Estimated by a model fitted to DFT

compound & space group & system & method & remark & result \\
\hline
cubic InP & F-43m & pair made of substitutional Si on the In site and interstitial Be & ML-HSE06 hybrid DFT & shallow levels aren't counted & (3+/+) defect level above the top of the valence band 0.81 eV \\
orthorhombic Si2N2O & Cmc21 & pair made of substitutional Al on the Si site and substitutional W on the Si site & ML-predicted HSE06 hybrid DFT & - & Eb (Fermi level at the valence band maximum, energy released on pairing) 0.68 eV \\
La2O3 & P-3m1 & Cu migration by the vacancy mechanism, hexagonal, on La's site, paired with a vacancy of La, charge -5 & ML-predicted HSE06 hybrid DFT & - & migration barrier 1.28 eV \\
w-AlN & - & pair made of substitutional Fe on the Al site and substitutional Sc on the Al site & surrogate HSE06 hybrid DFT & - & Eb (neutral defects, energy released on pairing) 0.05 eV \\
4H-SiC & P63mc & C-vacancy-assisted migration of C-site Ni, neutral & ML-predicted HSE06 hybrid DFT & - & migration barrier 3.81 eV \\
monoclinic Ga2O3 & - & pair made of a Ga vacancy defect and interstitial vanadium & estimated HSE06 hybrid DFT & - & Eb (Fermi level at the host's own trapped hole's level, energy released on pairing) 1.69 eV \\
wurtzite ZnO & - & pair made of substitutional B on the Zn site and substitutional Sc on the Zn site & ML-HSE06 hybrid DFT & - & Eb (B_Zn• + Sc_Zn• -> (B_Zn-Sc_Zn)••, energy released on pairing) -0.31 eV \\
ordered crystalline InGaZnO4 & P2/m & interstitial Co (Co_i) diffusion, +3 charge state & ML-r2SCAN meta-GGA & - & migration barrier 1.44 eV \\
alpha-quartz SiO2 & P3221 & pair made of substitutional Ag on the Si site and interstitial N & ML-HSE06 hybrid DFT & shallow levels aren't counted & (2+/+) defect level above the top of the valence band 0.09 eV \\
zincblende GaP & F-43m & pair made of substitutional Cd on the Ga site and substitutional Mn on the Ga site & surrogate HSE06 hybrid DFT & shallow levels aren't counted & acceptor ionization energy (0/-) 0.07 eV \\
h-BN & P63/mmc & pair made of substitutional F on the N site and substitutional Si on the N site & ML-estimated HSE06 hybrid DFT & - & Eb (neutral defects, energy released on pairing) 2.56 eV \\
diamond cubic Si & Fd-3m & pair made of a substitutional Se dopant and interstitial vanadium & ML-estimated HSE06 hybrid DFT & - & Eb (Se_Si• + vanadium_i• -> (Se_Si-vanadium_i)••, energy released on pairing) 0.45 eV \\
β-Si3N4 & P63/m & Ti on Si's site next to interstitial Mn & surrogate HSE06 hybrid DFT & - & Eb (Ti_Si× + Mn_i× -> (Ti_Si-Mn_i)×, energy released on pairing) 1.06 eV \\
cubic Y2O3 & - & pair made of substitutional Mo on the Y site and interstitial F & surrogate HSE06 hybrid DFT & - & Eb (Fermi level at the conduction band minimum, energy released on pairing) -0.29 eV \\
cubic MgO & Fm-3m & pair made of substitutional Al on the Mg site and substitutional La on the Mg site & ML-HSE06 hybrid DFT & - & Eb (Fermi level at the valence band maximum, energy released on pairing) -0.34 eV \\
anatase TiO2 & I41/amd & pair made of substitutional Ge on the Ti site and substitutional Zn on the Ti site & ML-estimated HSE06 hybrid DFT & shallow levels aren't counted & (+/0) defect level above the top of the valence band 0.72 eV \\
zinc-blende GaAs & F-43m & Ga on As's site next to Na on Ga's site & ML-HSE06 hybrid DFT & - & Eb (Ga_As• + Na_Ga′ -> (Ga_As-Na_Ga)×, energy released on pairing) 1.37 eV \\
wurtzite GaN & P63mc & Ca on Ga's site next to Hf on Ga's site & ML-predicted HSE06 hybrid DFT & shallow levels aren't counted & (+/0) defect level above the top of the valence band 0.15 eV \\
bromellite (BeO) & - & pair made of substitutional C on the O site and interstitial F & ML-HSE06 hybrid DFT & - & Eb (neutral defects, energy released on pairing) 3.77 eV \\
ZnSe & F-43m & La migration by the vacancy mechanism, zinc-blende, on Zn's site, paired with a vacancy of Zn, charge -1 & ML-predicted r2SCAN meta-GGA & - & migration barrier 1.84 eV \\
α-Ge & - & pair made of a monovacancy and interstitial Cu & ML-estimated HSE06 hybrid DFT & - & Eb (Vac_Ge′ + Cu_i• -> (Vac_Ge-Cu_i)×, energy released on pairing) 1.17 eV \\
monoclinic HfO2 & - & pair made of interstitial N and interstitial Ni & ML-estimated HSE06 hybrid DFT & - & Eb (N_i′ + Ni_i• -> (N_i-Ni_i)×, energy released on pairing) 0.97 eV \\
rutile GeO2 & - & pair made of interstitial C and interstitial H & ML-estimated HSE06 hybrid DFT & - & Eb (C_i•••• + H_i• -> (C_i-H_i)•••••, energy released on pairing) -1.06 eV \\
alpha-Al2O3 & - & pair made of substitutional In on the Al site and substitutional Sr on the Al site & estimated HSE06 hybrid DFT & shallow levels aren't counted & (-/3-) defect level below the bottom of the conduction band 0.16 eV \\